Estimates, from a fitted model

For each compound: ML-estimated static dielectric constant; ML-estimated forbidden gap [eV]
NiEu2BaTe5 = 16, 0.34
NbRbS3 = 23, 1.15
Ir2MoF10 = 5.5, 1.84
Sr4NdB3O10 [Cm] = 11, 5.78
CoScNd2O6 = 21, 2.19
ErIO = 11, 4.46
Mo2RbK3O8 = 6.6, 4.70
Eu3La5O12 = 23, 3.88
Ba2Fe0.75Mn0.25Ge2O7 = 10, 2.92
CrYBaO4 = 16, 2.82
CoCeO3 = 22, 1.84
PbZr0.55Ti0.45O3 = 280, 3.57
Sr2Yb0.1Y0.9SbCe0.016O6.032 = 17, 3.77
Sr0.33Mg0.67O = 12, 6.27
Cr6Nb4O19 = 20, 2.33
AlNb2LiK2O8 = 10, 4.75
CsAg2AsO4 = 9, 2.56
Zr0.86Ti0.14PbO3 = 110, 3.70
LiGdMo2O8 = 11, 3.91
RhErO3 = 14, 1.85
Ta2Eu2Na2BaO10 = 27, 3.60
LaNaO2 [R-3m] = 19, 5.30
NbLu0.96Bi0.04O4 = 19, 4.67
Zn3Al2C3O12 = 10, 6.07